Machine-learning estimates, not calculations

Crystal & Symmetry & Case & Functional & Remark & Result \\
\hline
antiferrodistortive strontium titanate & - & Lu–La defect pair (Lu_Ti–La_Ti) & estimated HSE06 hybrid DFT & shallow levels aren't counted & (-/2-) charge transition level above the VBM 0.69 eV \\
tetragonal HfSiO4 (hafnium silicate) & I4_1/amd & Ti–As defect pair (Ti_Hf–As_Si) & estimated HSE06 hybrid DFT & shallow levels aren't counted & (3-/4-) charge transition level above the VBM 6.97 eV \\
Si2N2O & Cmc21 & Be on Si's site next to interstitial Mn & ML-HSE06 hybrid DFT & shallow levels aren't counted & (2+/+) charge transition level above the VBM 0.62 eV \\
beta-Ga2O3 & C2/m & Se on O's site next to interstitial O & estimated HSE06 hybrid DFT & shallow levels aren't counted & (2+/0) charge transition level above the VBM 1.95 eV \\
hexagonal lanthanum oxide & - & Mg–Ge defect pair (Mg_La–Ge_La) & ML-predicted HSE06 hybrid DFT & shallow levels aren't counted & (2+/0) charge transition level above the VBM 0.8 eV \\
alpha-quartz SiO2 & P3221 & Hf on Si's site next to interstitial Fe & ML-predicted HSE06 hybrid DFT & shallow levels aren't counted & (+/0) charge transition level above the VBM 4.14 eV \\
monoclinic zirconia & P2_1/c & Te–B defect pair (Te_O–B_Zr) & ML-HSE06 hybrid DFT & shallow levels aren't counted & (3+/+) charge transition level above the VBM 1.69 eV \\
Si (silicon) & - & Si–Li defect pair (Si_i–Li_i) & estimated HSE06 hybrid DFT & shallow levels aren't counted & (3+/+) charge transition level above the VBM 0.13 eV \\
orthorhombic HfO2 (hafnium oxide) & Pca2_1 & Ni–Mo defect pair (Ni_Hf–Mo_Hf) & ML-predicted HSE06 hybrid DFT & shallow levels aren't counted & (2+/+) charge transition level above the VBM 1.25 eV \\
AlAs (aluminum arsenide) & - & H–C defect pair (H_i–C_i) & ML-predicted HSE06 hybrid DFT & shallow levels aren't counted & (0/-) charge transition level above the VBM 1.05 eV \\
AlN (aluminum nitride) & - & Cl–C defect pair (Cl_N–C_N) & ML-HSE06 hybrid DFT & shallow levels aren't counted & (2+/+) charge transition level above the VBM 0.68 eV \\
cubic Y2O3 & Ia-3 & Si on Y's site next to interstitial Mn & ML-estimated HSE06 hybrid DFT & shallow levels aren't counted & (3+/2+) charge transition level above the VBM 2.4 eV \\